Values estimated by a neural network for materials that may not exist (not simulated directly).

| compound | symmetry | system | method | remark | result |
|---|---|---|---|---|---|
| stack with a mixed oxide of technetium (75%) and gadolinium (25%) between amorphous SiO2 and amorphous HfO2 | - | - | ML-r2SCAN | a learned potential made the glass; this method failed a lab check; the HfO2 is largely crystalline | Vth change -0.258 V |
| K2Mg2(SO4)3 | P213 | - | ML-HSE06 | - | optical dielectric constant 2.29 |
| K9Cd2Sb3Te11 | No. 4 | - | ML-r2SCAN and r2SCAN+rVV10 | - | static k value 9.9 |
| K2Nb4O11 | No. 15 | Sn-on-Nb substitution | ML-r2SCAN with HSE06 band edges | further charges may be stable | (1+/0) CTL above the VBM 0.83 eV |
| Nb7MoC8 | No. 225 | - | ML-LDA | - | bulk elastic modulus 343 GPa |
| Hf3Zr11CoGe | No. 129 | - | ML-r2SCAN | - | unscreened plasma frequency 2.88 eV |
| Ge13Si16P3 | No. 1 | - | ML-r2SCAN | without LO-TO splitting | highest-frequency Γ mode without LO–TO splitting 480 cm^-1 |
| a-ZrSiON (27 at.% Zr, 9.5 at.% Si, 44.4 at.% O and 19 at.% N) | - | - | ML-r2SCAN+rVV10 | a learned potential made the glass | density (d) 4.89 g cm⁻³ |